Surrogate-model predictions

Compound  Space group  System  Functional  Remark  Result
ordered ferroelectric HZO  Pc  Mn hopping between interstitial positions, 2+ charge state  surrogate HSE06  -  migration barrier 2.48 eV
h-BN  P63/mmc  B on N's site next to F on N's site  ML-estimated HSE06  -  E_b for Fermi level at the conduction band minimum (positive means attraction) 0.9 eV
zinc blende gallium(III) arsenide  F4̄3m  W hopping between interstitial positions, neutral charge state  surrogate r²SCAN  -  migration barrier 1.24 eV
2H-aluminum nitride  -  Sn replacing Al adjacent to Hf replacing Al (Sn_Al–Hf_Al)  ML-predicted HSE06  -  E_b for Fermi level at the valence band maximum (positive means attraction) -0.56 eV
rutile titania  P4₂/mnm  Fe hopping between interstitial positions, 2+ charge state  ML-predicted HSE06  -  migration barrier 1.61 eV
2H-WS2  P63/mmc  Br on S's site next to O on S's site  ML-predicted HSE06  -  E_b for Fermi level at the conduction band minimum (positive means attraction) 0.09 eV
wurtzite BeO  P63mc  C on O's site next to La on Be's site  estimated HSE06  shallow levels aren't counted  (0/+1) charge transition level above the VBM 3.88 eV
cubic indium sesquioxide  -  Sn replacing In adjacent to Si replacing O (Sn_In–Si_O)  ML-HSE06  shallow levels aren't counted  (0/+1) charge transition level above the VBM 1.96 eV